Crystal	Symmetry	Case	Functional	Remark	Result
ScPtSb (110) (F-43m) on a manganese dioxide (100) (P4_2/mnm) substrate	-	-	ML-r2SCAN+rVV10	this method failed a lab check	work per unit area to separate the interface into two free surfaces 2.52 J m-2
ordered Hg0.75Cd1.25AsBr	P2/m, no. 10	-	ML-r2SCAN+rVV10	-	electron band mass 0.175 m_0
Ca3 Cu1 Ni1	P2_1/m, no. 11	-	ML-r²SCAN	-	ρ(300 K) 21.4 μΩ·cm
Cl4 Cs1 F2 Nb1 Ti1	P2_1/c, no. 14	-	ML-r2SCAN+U+rVV10	-	electron band mass 24.1 m_0
Ti3Ta in contact with a-HfO2	-	-	ML-r²SCAN	a learned potential made the glass	W_sep (unrelaxed) 4.05 J m-2
a-Hf2Sc2O7 on silicon	-	-	ML-r2SCAN with hybrid band edges	a learned potential made the glass; this method failed a lab check	electron barrier height 1.52 eV
O9 S2 Sb2 Sr1	P3_121, no. 152	-	ML-r²SCAN	-	bulk elastic modulus 36.3 GPa
Al1 Cr4 Cu1 S8	F-43m, no. 216	-	ML-r²SCAN	without LO-TO splitting	highest optical phonon frequency at Γ 424 1/cm
CaLaCrTiO6	P21	-	ML-r2SCAN+U	-	bulk elastic modulus 189 GPa
Fe5 Nb1 O24 P6	P1, no. 1	(101) surface plane, from the bulk band edges	ML-HSE	-	valence band maximum below the vacuum level 7.07 eV
TaPt2/silicon (001) interface, with segregated Al	-	-	ML-r2SCAN with HSE06 band edges	this method failed a lab check	Schottky barrier height for electrons 0.63 eV
SnSb2Te4 (0001) (R-3m) on an antimony telluride (0001) (R-3m) substrate	-	-	ML-r2SCAN+rVV10	this method failed a lab check	work per unit area to separate the interface into two free surfaces 0.32 J m-2
ordered Ga0.5Al0.5As	R3m, no. 160	H_{i}, at the chemical potential limit most favorable to the defect	ML-r2SCAN with HSE06 band edges	further charges may be stable	defect formation energy with EF halfway between the VBM and CBM 2.07 eV
Sb(0001) on LiTaO3(10−10) (lithium niobate structure)	-	-	ML-r2SCAN+rVV10 with HSE06 band edges	-	Schottky barrier height for electrons 1.78 eV
Al2 Be1 O6 Si1	I4_1/amd, no. 141	-	ML-r²SCAN	-	electronic part of the relative permittivity (εel) 2.97
interface of gallium arsenide with aluminum antimonide on GaAs(110)	-	-	ML-HSE06 + spin-orbit coupling	this method failed a lab check	conduction band offset (second layer relative to the first layer) -0.17 eV
U2Mg2Be15	R-3m	(01-15) surface	ML-r²SCAN	-	surface energy σ 1.98 J m-2
Hg3 P3 S2 Se6 Te1	P-1, no. 2	-	ML-r2SCAN and r2SCAN+rVV10	-	total (electronic + ionic) dielectric constant 15.3
Br2 O4 Sr1	Ccce, no. 68	-	ML-r2SCAN+rVV10	-	hole effective mass mh* 2.41 m_0
cadmium germanium nitride	Pna2_1, no. 33	Fe_{Ge}	ML-r2SCAN with HSE06 band edges	further charges may be stable	(0/−1) defect level above the top of the valence band 1.60 eV
BaPdReO6	P312	-	ML-r2SCAN and HSE06	-	electronic part of the relative permittivity (εel) 5.19
ZrPdPtAu	I-4m2	-	ML-r²SCAN	-	shear modulus G 77 GPa
Ga2 Li4 Pt1 Ti1	P-4m2, no. 115	-	ML-GGA-PBEsol	-	bulk elastic modulus 76 GPa
Ga1 In2 Na3 O6	C2/m, no. 12	-	ML-r²SCAN	-	predicted energy gap 3.01 eV